A machine-learned model estimated all of the following values to approximate the stated functional; they are not calculations or measurements. Some random noise has been added.

ML-estimated r2SCAN | Au(111) on Ta3N5(011) (pseudobrookite structure) with 1.4e15 atoms/cm² of F trapped beneath the film (remark: not checked against measurements) | relaxed work of adhesion | 1.2 J/m2
For the Pt(111)/CeO2(111) (fluorite structure) interface after the addition of a sheet density of 5.6e14 H atoms per cm² (remark: not checked against measurements), the ML-estimated r2SCAN relaxed work of separation (cost per unit area of detaching the film, with the impurity on the more favourable face) is about 0.7 J/m².
The ML-estimated r2SCAN+rVV10 number for the relaxed film-substrate work of separation of W(110) on bixbyite-type Sc2O3(110) with 4.4e14 atoms/cm² of N trapped beneath the film (remark: this method failed a lab check: a work of adhesion's change between two substrates) is 1.6 J/m².
The ML-estimated r2SCAN+rVV10 functional places the relaxed separation energy per unit area for Pd(001)/delafossite-type PtCoO2(11-20) with Mg impurities at 9.2e14 cm⁻² between film and substrate (remark: this method has passed no lab check, and failed one on pairs that react) at about 3.0 J/m2.
At the ML-estimated r2SCAN level, the relaxed separation work for the Pd(001)-on-HfO2(-111) (baddeleyite structure) interface carrying an amount of Mg equivalent to 0.61 ML (remark: not checked against measurements) is 1.1 J/m².
Within ML-estimated r2SCAN+rVV10, the relaxed interfacial work of separation for La(001) on La2O3(0001) (A-type sesquioxide structure) with O at an areal density of 7.5 nm^-2 between them (remark: this method failed a lab check: a work of adhesion's change between two substrates) comes to 1.5 J/m².
The value we adopt for the ML-estimated r2SCAN relaxed work of separation of the interface between NiAl(110) and Al-ended Ti2AlC(0001) (211 MAX structure) containing a sheet density of 4.5e14 C atoms per cm² (remark: not checked against measurements) is 2.30 J/m2.
For the K(110)/Ta2C(01-11) (anti-CdI2 structure) boundary decorated with 1.6 atoms/nm² of H (remark: this method has passed no lab check, and failed one on pairs that react), the work of separation after relaxation expected from ML-estimated r2SCAN+rVV10 is 0.7 J/m².
As for the Cu(001)-on-ScB2(10-11) (aluminium diboride structure) interface carrying 8.4e14 atoms/cm² of C (remark: not checked against measurements), the relaxed work of separation (cost per unit area of detaching the film, with the impurity on the more favourable face) with ML-estimated r2SCAN comes out at about 2.35 J/m2.
Next is Pb(001) deposited over 1.2e15 H atoms per square centimetre on FeSi-type RhSi(110) (remark: this method has passed no lab check, and failed one on pairs that react), where ML-estimated r2SCAN+rVV10 puts the impurity-modified work of separation at about 0.6 J/m2.
